Machine-learning estimates, not calculations

1. Ga2AsP (001) [P-4m2] [zincblende (100)] on top of KI (100) [Fm-3m]: estimated r2SCAN+rVV10 work of separation W_sep 0.28 J m⁻²
2. Cmcm SrSn(010) on P6/mmm SrPd5(11-21): estimated r2SCAN+rVV10 work of separation W_sep 2.18 J m⁻²